Surrogate-model predictions

## monoclinic HfO2 (space group P21/c), C on Hf's site next to interstitial Cr
ML-predicted HSE06 results
remark: shallow levels aren't counted
transition level above valence band (+4/+3): 1.48 eV